ML estimates for materials that may not exist:

CsPd2Sb2 (No. 139); ML-r2SCAN, from the Fermi surface; mean plasma energy ħω_p 4.40 eV
AtClGe (No. 156); ML-HSE06 hybrid DFT; estimated band gap Eg 2.40 eV
AgGaSSe (No. 9), at 300 kelvin; ML-r2SCAN meta-GGA; lattice contribution to thermal conductivity in the isotopically pure limit 0.71 W/(m·K)
O16SrW4Zn3 (No. 3); ML-r2SCAN meta-GGA; formation enthalpy -2.29 eV/atom
ReIn on amorphous ZrO2 with 7 O/nm² between them; ML-r2SCAN meta-GGA (remark: a learned potential made the glass; this method failed a lab check); Φm,eff 4.64 eV
YGaO3 (P63cm); ML-r2SCAN meta-GGA; mh* 4.0 m₀
Ba8Mn2Ni3O13 (No. 1), (101) surface; ML-r2SCAN+U; surface formation energy 0.71 J/m2
CIN8TaZr6 (No. 186), at 300 kelvin; ML-r2SCAN+rVV10; lattice contribution to thermal conductivity in the isotopically pure limit 8.6 W/(m·K)